Surrogate-model predictions

We ran surrogate r2SCAN+rVV10 on the zinc sulfide (10-10) (P63mc) [4H polytype]/bismuth oxyselenide (101) (I4/mmm) interface and found that its work of separation per unit area is 0.65 J/m2.
When the copper (111) (Fm-3m)/strontium zinc oxide (100) (Pnma) interface is calculated with surrogate r2SCAN+rVV10 (remark: this method failed a lab check: work of separation), the work of separation per unit area is 0.94 J/m2.
When the palladium (100) (Fm-3m)/hafnium (0001) (P63/mmc) interface is calculated with surrogate r2SCAN+rVV10, the work of separation per unit area is 5.88 J/m2.
When the trichromium silicide (110) (Pm-3n)/NdCd (110) (Pm-3m) interface is calculated with surrogate r2SCAN+rVV10, the work of separation per unit area is 3.42 J/m2.